Estimates, from a fitted model

Each compound, then its ML-estimated bandgap [electron-volts]
Cs2Sn0.97In0.14I5.86 = 1.2
Hf3Mn2Ge4S16 = 2.1
InCuSe0.77S1.23 = 1.2
CeH10C2F3O3 = 4.4
Ge0.2Si0.8BiTe3 = 0.24
RbGd2F7 = 9.1
Pm-3m CsIn = 1.0
Na6Mn0.97Zn0.03S4 = 2.8